compound  theory  remark  work of separation [J/m²]
cubic magnesium aluminate (110)/orthorhombic strontium stannate (001)  ML-r2SCAN+rVV10  this method failed a lab check  2.86
orthorhombic Pd$_{3}$Te$_{2}$(010)/monoclinic strontium metasilicate (11-1)  ML-r2SCAN+rVV10  this method failed a lab check  0.61
cubic cobalt aluminide (110)/cubic VRh$_{3}$(111)  ML-r2SCAN+rVV10  this method failed a lab check  4.92
cubic ruthenium aluminide (100)/cubic rhodium(100), fit 3  ML-r2SCAN+rVV10  this method failed a lab check  5.74
orthorhombic thallium(III) fluoride (101)/tetragonal niobium arsenide (001), fit 2  ML-r2SCAN+rVV10  this method failed a lab check  4.85
cubic Nb$_{3}$Au(111)/hexagonal YCuO$_{2}$(11-20)  ML-r2SCAN+rVV10  this method failed a lab check  2.53
cubic lithium hydride (100)/tetragonal tin monoxide (001)  ML-r2SCAN+rVV10  this method failed a lab check  0.24
P4/mmm FePd(001) on R-3m KNdTe2(10-14)  ML-r2SCAN+rVV10  this method failed a lab check  1.39
cubic zinc sulfide (110)/tetragonal silver gallium telluride (101), fit 2  ML-r2SCAN+rVV10  this method failed a lab check  0.28
orthorhombic PtGeSe(010)/cubic copper(100)  ML-r2SCAN+rVV10  this method failed a lab check  1.89
R3m NiS(02-21) on P63/mmc K3As(0001)  ML-r2SCAN+rVV10  this method failed a lab check  1.01
cubic zinc sulfide (110)/orthorhombic CaNb$_{2}$O$_{4}$(100)  ML-r2SCAN+rVV10  this method failed a lab check  0.82
Pnma Ir2Si(010) on P4/mmm FePd(100)  ML-r2SCAN+rVV10  this method failed a lab check  4.28
I-42m Cu2ZnSiTe4(001) on Fd-3m YRh2(110)  ML-r2SCAN+rVV10  this method failed a lab check  2.33
P21/m TaSe3(001) on R-3m NiBr2(0001)  ML-r2SCAN+rVV10  this method failed a lab check  0.24
cubic YbHg(100)/BaLi$_{5}$(10-10) (P6/mmm)  ML-r2SCAN+rVV10  this method failed a lab check  1.44
cubic copper(I) bromide (100)/tantalum nitride (10-10) (P-6m2)  ML-r2SCAN+rVV10  this method failed a lab check  0.74
hexagonal AuSn(10-11)/silica(100) (P4$_{1}$2$_{1}$2)  ML-r2SCAN+rVV10  this method failed a lab check  1.64
cubic titanium carbide (100)/cubic beryllium telluride (110)  ML-r2SCAN+rVV10  this method failed a lab check  0.58
trigonal Ba$_{5}$Nb$_{4}$O$_{15}$(0001)/cubic barium oxide (100)  ML-r2SCAN+rVV10  this method failed a lab check  0.80
cubic magnesium oxide (100)/tetragonal Gd$_{2}$BiO$_{2}$(001)  ML-r2SCAN+rVV10  this method failed a lab check  0.56
Fm-3m KI(100) on Pnma LaScO3(111)  ML-r2SCAN+rVV10  this method failed a lab check  0.54
orthorhombic Ba$_{2}$ZnSb$_{2}$(010)/rhombohedral lanthanum gallate (10-14)  ML-r2SCAN+rVV10  this method failed a lab check  0.83
tetragonal niobium phosphide (101)/cubic gallium nitride (111)A, fit 2  ML-r2SCAN+rVV10  this method failed a lab check  3.39
hexagonal ThNi$_{2}$(0001)/orthorhombic zirconia(100)  ML-r2SCAN+rVV10  this method failed a lab check  1.89
hexagonal rhenium(0001)/cubic silver iodide (100)  ML-r2SCAN+rVV10  this method failed a lab check  1.45
Fm-3m PbS(100) on Fddd TiGe2(111)  ML-r2SCAN+rVV10  this method failed a lab check  0.62
F-43m AlP(111)A on Pm-3m TaIr3(111)  ML-r2SCAN+rVV10  this method failed a lab check  3.51
cubic PtAl(111)/tetragonal Nb$_{5}$Se$_{4}$(110)  ML-r2SCAN+rVV10  this method failed a lab check  1.82
Fm-3m BaSe(100) on P63mc CdSe(10-10)  ML-r2SCAN+rVV10  this method failed a lab check  0.52
hexagonal chromium aluminum carbide (0001)/hexagonal ruthenium(10-10)  ML-r2SCAN+rVV10  this method failed a lab check  5.78
Pnma Cr3C2(100) on P63/mmc MoTe2(0001)  ML-r2SCAN+rVV10  this method failed a lab check  1.41